compound & symmetry & functional & reflectance (dip in reflectance) [%] \\
\hline
HfNiZn2 & #25 & ML-DFT (r2SCAN) & 46 \\
YMg13 & Fm-3c & ML-DFT (r2SCAN) & 76 \\
PdRhGa2 & #12 & ML-DFT (r2SCAN) & 43 \\
Sr4Pd2Au & #166 & ML-DFT (r2SCAN) & 39 \\
Ho2Mg2In & P4/mbm & ML-DFT (r2SCAN) & 50 \\
Sc6AuCr2Te3 & #12 & ML-DFT (r2SCAN) & 38 \\
Sr2Ca2Pt3Ni5 & #2 & ML-DFT (r2SCAN) & 48 \\
Zr4ScSi2Rh7 & #187 & ML-DFT (r2SCAN) & 48 \\
GaZn2Ge & I-42d & ML-DFT (r2SCAN) & 54 \\
Pr2AuY3 & #69 & ML-DFT (r2SCAN) & 53 \\
Lu4PS3 & #65 & ML-DFT (r2SCAN) & 7 \\
TiCoGa2 & Fm-3m & ML-DFT (r2SCAN) & 43 \\
Ca2PtZn3Sn4 & P-4m2 & ML-DFT (r2SCAN) & 51 \\
HfTa2PtC2 & P63/mmc & ML-DFT (r2SCAN) & 42 \\
CaLa2AlN & P4/mmm & ML-r²SCAN+rVV10 & 44 \\
BaLa2Tl3 & P4/mmm & ML-DFT (r2SCAN) & 56 \\